Crystal	Space group	Theory	Result
P dissolved in Ru at 400 K	-	ML-DFT-r2SCAN	GB segregation free energy -1.4 eV
trigonal indium tin telluride InSn₂Te₃ (0001) surface	#164	ML-r2SCAN+rVV10	surface energy per unit area 0.4 J/m2